Note: every value here is a machine-learned estimate of the named method's result; none was calculated or measured. Some random noise has been added.

The value we adopt for the ML-estimated HSE06 binding energy (drop in energy from two distant neutral defects to one neutral pair) of Si on the Mo sublattice with Nb on the Mo sublattice as its nearest neighbour in ML MoSe2 is 0.72 eV.
In ML-estimated HSE06, the binding energy (positive means attraction) for neutral pair from neutral constituents associated with the Mn-Sc pair (Mn_i–Sc_i) in cubic copper(I) oxide (Pn-3m) is about 2.4 eV.
ML-estimated HSE06 predicts the binding energy (positive if they attract) (between neutral defects) for silver in an interstitial position paired with copper in an interstitial position in 2H-molybdenum disulfide (P6_3/mmc, #194) to be -0.03 eV.
Property: binding energy Eb (energy cost of separating the pair) for neutral pair from neutral constituents; system: a vacancy–platinum defect pair (Vac_Al–Pt_Al) in alpha-aluminium oxide; ML-estimated HSE06 value: about 2.3 eV.
Our ML-estimated HSE06 estimate of the binding energy (positive if they attract) (between neutral defects) for Au on Si's site next to interstitial Zr in HfSiO4 (I41/amd) is 9.6 eV.
We report the ML-estimated HSE06 binding energy (positive if they attract) (between neutral defects) for the complex formed by Br incorporated on the N sublattice and Sn incorporated on the B sublattice (BrN–SnB) in h-boron nitride (P6_3/mmc, hexagonal) as 4.96 eV.
Within the ML-estimated HSE06 approximation, the binding energy (energy released when two neutral defects form a neutral pair) for the 1NN complex of the Cl adatom with the Zn_Te substitutional defect in ML MoTe2 takes the value about 2.5 eV.
Property: complex binding energy (neutral pair from neutral constituents, > 0 is attractive); system: a complex of an Al interstitial and a Ta dopant on an In site in zinc-blende InP (F$\bar{4}$3m, No. 216); ML-estimated HSE06 value: 0.8 eV.
The ML-estimated HSE06 binding energy (positive if they attract) (between neutral defects) for H on Se's site next to interstitial Ru in 2H-WSe2 (P63/mmc) is 1.9 eV.
[ML-estimated HSE06] The pairing energy (positive if bound) for neutral defects for interstitial Cu next to interstitial Zr in Si2N2O (Cmc21) is 1.2 eV.
